Learned estimates of DFT results:

Crystal; Space group; Method; Remark; r2SCAN gap with SOC [eV]
Rb₃B(AsO₄)₂; P3̄m1, trigonal; ML-r2SCAN with spin–orbit coupling; -; 4.54
Li₆MgO₄; C222₁, orthorhombic; ML-r2SCAN with spin–orbit coupling; -; 5.25
KLaSe4; P4/nbm; ML-r2SCAN with spin–orbit coupling; -; 1.04
Ag2ZrSe2S; C2/m; ML-r2SCAN with spin–orbit coupling; -; 1.01
RaCeCuO₃; Cmcm, orthorhombic; ML-r2SCAN with spin–orbit coupling; -; 0.32
Rb₃AlF₆; Fm3̄m, cubic; ML-r2SCAN with spin–orbit coupling; -; 7.24
NiHf15O31; P1; ML-r2SCAN with spin–orbit coupling; -; 2.60
Rb2CaMgBi2; P-4m2; ML-r2SCAN with spin–orbit coupling; -; 0.60
TlGaThBr₆; P3̄1c, trigonal; ML-r2SCAN with spin–orbit coupling; -; 3.22
PbBi2Sb2O9; Cmcm; ML-r2SCAN with spin–orbit coupling; -; 2.31
NdMg₂₉AgO₃₀; P1̄, triclinic; ML-r2SCAN with spin–orbit coupling; 4f levels left out; 1.84
Ca₈In₆O₁₇; C2/m, monoclinic; ML-r2SCAN with spin–orbit coupling; -; 2.55
BaP₂TeSe₈; R3̄, rhombohedral; ML-r2SCAN with spin–orbit coupling; -; 1.01
TaHSeS; R3m, rhombohedral; ML-r2SCAN with spin–orbit coupling; -; 1.88
C₁₂H₁₁Br₂LiO₂; P1̄, triclinic; ML-r2SCAN with spin–orbit coupling; -; 3.19
CaSnTe2; P4/nmm; ML-r2SCAN with spin–orbit coupling; -; 0.48
C6H4BrHgVO2; C2/c; ML-r2SCAN with spin–orbit coupling; -; 2.13
NaAgGe₂Cl₆; R3, rhombohedral; ML-r2SCAN with spin–orbit coupling; -; 3.63
GaSeBr; Pnma; ML-r2SCAN with spin–orbit coupling; -; 2.70
CaMoO3(TeO3); P-1; ML-r2SCAN with spin–orbit coupling; -; 3.10
Fr2K4MnRe2H27; P1; ML-r2SCAN with spin–orbit coupling; -; 3.07
Ga₂GeTe; C2, monoclinic; ML-r2SCAN with spin–orbit coupling; -; 0.64
RbTlVF6; P321; ML-r2SCAN with spin–orbit coupling; -; 1.32
Ba₄NaBe₄GaSi₂₀; Fmm2, orthorhombic; ML-r2SCAN with spin–orbit coupling; -; 0.43
Hg4SiS6; Cc; ML-r2SCAN with spin–orbit coupling; -; 0.79
AgTl2RhCl6; P-3m1; ML-r2SCAN with spin–orbit coupling; -; 1.55
CsTl2Sn3I9; C2/m; ML-r2SCAN with spin–orbit coupling; -; 1.05
BaB(HF2)F4; P-1; ML-r2SCAN with spin–orbit coupling; -; 8.27
Na₃LaAc₂Te₆; C2/m, monoclinic; ML-r2SCAN with spin–orbit coupling; -; 1.76
LiAgZrF6; P-31c; ML-r2SCAN with spin–orbit coupling; -; 3.81
Cs₆Rb₂TlIn₃As₄; P2₁/m, monoclinic; ML-r2SCAN with spin–orbit coupling; -; 0.75
C₂₄H₂₄O₂Cr₆; P1̄, triclinic; ML-r2SCAN with spin–orbit coupling; -; 1.76